Estimates from a network trained on simulations:

Pnma MoO3(100) on R-3m Ac2Se3(0001) by ML-r²SCAN+rVV10 (remark: this method failed a lab check) => W_sep 0.27 J/m2
TbMg(100) (Pm-3m)/TaO2(110) (P42/mnm) stack, coincidence cell 4 by ML-r²SCAN+rVV10 (remark: this method failed a lab check) => W_sep 2.55 J/m2
R-3m NaLuS2(10-14) on Im-3m W(100) by ML-r²SCAN+rVV10 (remark: this method failed a lab check) => W_sep 1.97 J/m2
MgCO3(10-14) (R-3c)/CuBSe2(110) (I-42d) stack, coincidence cell 2 by ML-r²SCAN+rVV10 (remark: this method failed a lab check) => W_sep 0.39 J/m2
Pm-3m FeNi3(100) on Pbcn Mo2C(010) by ML-r²SCAN+rVV10 (remark: this method failed a lab check) => W_sep 4.76 J/m2
NaI(100) (Fm-3m)/Mg3BN3(10-12) (P63/mmc) stack by ML-r²SCAN+rVV10 (remark: this method failed a lab check) => W_sep 0.69 J/m2
Fm-3m NaCl(100) on Pnma BaSi2O5(100) by ML-r²SCAN+rVV10 (remark: this method failed a lab check) => W_sep 0.34 J/m2
YScO3(100) (Pnma)/Pr2O2Se(0001) (P-3m1) stack by ML-r²SCAN+rVV10 (remark: this method failed a lab check) => W_sep 1.69 J/m2
ZnSnSb2(100) (I-42d)/LaP(100) (Fm-3m) stack by ML-r²SCAN+rVV10 (remark: this method failed a lab check) => W_sep 0.71 J/m2
R-3m PdCoO2(01-15) on Pnma SrHfO3(101), fit 2 by ML-r²SCAN+rVV10 (remark: this method failed a lab check) => W_sep 2.03 J/m2
Ti2AlC(0001) (P63/mmc)/Nb(110) (Im-3m) stack by ML-r²SCAN+rVV10 (remark: this method failed a lab check) => W_sep 4.32 J/m2
CaBr2(100) (Pnnm)/NiSb(10-11) (P63/mmc) stack by ML-r²SCAN+rVV10 (remark: this method failed a lab check) => W_sep 0.59 J/m2
NiAl(110) (Pm-3m)/InP(111)B (F-43m) stack by ML-r²SCAN+rVV10 (remark: this method failed a lab check) => W_sep 1.83 J/m2
RbYS2(0001) (R-3m)/AgInS2(110) (I-42d) stack by ML-r²SCAN+rVV10 (remark: this method failed a lab check) => W_sep 0.28 J/m2
K(111) (Im-3m)/BaZnOS(010) (Cmcm) stack by ML-r²SCAN+rVV10 (remark: this method failed a lab check) => W_sep 0.36 J/m2
AlF3(01-12) (R-3c)/Sc2O3(110) (Ia-3) stack, coincidence cell 2 by ML-r²SCAN+rVV10 (remark: this method failed a lab check) => W_sep 1.27 J/m2